Estimated by a model fitted to DFT

According to ML-estimated r2SCAN, P on Zn moving with a neighbouring V_Zn [-2] in ZnSe [F-43m] (zinc-blende) has an activation energy for migration of 1.93 eV.